At the ML-r2SCAN meta-GGA level, Gd2SiO5 in Pnma shows an effective mass of a hole (m*h) of 3 m0.
At the ML-r2SCAN+rVV10 level, Be2SnSiP4 in Pmn21 shows an effective mass of a hole (m*h) of 0.4 m0.
At the ML-r2SCAN meta-GGA level, Re3LiTe4 in C2/m shows an effective mass of a hole (m*h) of 1.0 m0.
According to ML-r2SCAN+rVV10, Ir2SiTe3 in P21 has an effective mass of a hole (m*h) of 0.4 m0.
At the ML-r2SCAN meta-GGA level, La2Pd3PtO8 in P-1 shows an effective mass of a hole (m*h) of 2.6 m0.
According to ML-r2SCAN meta-GGA, Sr3Ni3(VO4)4 in P21/c has an effective mass of a hole (m*h) of 13 m0.
According to ML-HSE06 hybrid DFT, Na2Se3 in P21/m has an effective mass of a hole (m*h) of 1.2 m0.
According to ML-r2SCAN+rVV10, Cd3Ag2S4 in C2/m has an effective mass of a hole (m*h) of 0.6 m0.
At the ML-r2SCAN+rVV10 level, K2PuBr6 in Pc shows an effective mass of a hole (m*h) of 5 m0.
At the ML-r2SCAN+rVV10 level, Tl3ThCl7 in Cm shows an effective mass of a hole (m*h) of 1.9 m0.
At the ML-r2SCAN meta-GGA level, K2Mn2TeO6 in C2/m shows an effective mass of a hole (m*h) of 8 m0.
At the ML-r2SCAN meta-GGA level, K2BaCr2O8·2H2O in P-1 shows an effective mass of a hole (m*h) of 12 m0.
According to ML-r2SCAN+rVV10, C11H14F4O2 in P1 has an effective mass of a hole (m*h) of 13 m0.
At the ML-r2SCAN+U level, La2Mg12Cr2W2O21 in P-1 shows an effective mass of a hole (m*h) of 13 m0.
According to ML-r2SCAN+rVV10, Ca3Al8CdSn4N16 in Pmn21 has an effective mass of a hole (m*h) of 2.4 m0.
According to ML-r2SCAN+rVV10, Rb2Te2 in Pbam has an effective mass of a hole (m*h) of 0.8 m0.
At the ML-r2SCAN meta-GGA level, K4P2S6·4H2O in P21/c shows an effective mass of a hole (m*h) of 5 m0.
According to ML-r2SCAN+rVV10, AgYBr4 in P2/m has an effective mass of a hole (m*h) of 1.4 m0.
At the ML-HSE06 with spin-orbit coupling where it matters, averaged at 300 K, over all directions level, Al2ZnInTe3As3Se in P-1 (carriers: holes) shows a HSE06 mean hole effective mass mh* of 0.5 m0.
According to ML-r2SCAN+U, FrCr(SeO3)2 in R-3 has an effective mass of a hole (m*h) of 7 m0.
According to ML-r2SCAN+rVV10, MgGe2TeSe6 in C2/c has an effective mass of a hole (m*h) of 1.1 m0.
At the ML-r2SCAN+rVV10 level, SrBi3O4Br3 in Imm2 shows an effective mass of a hole (m*h) of 1.6 m0.
At the ML-r2SCAN meta-GGA level, Mg3GeO5 in C2/m shows an effective mass of a hole (m*h) of 2.9 m0.
At the ML-r2SCAN+rVV10 level, Ge10H13NOP in P-1 shows an effective mass of a hole (m*h) of 2.0 m0.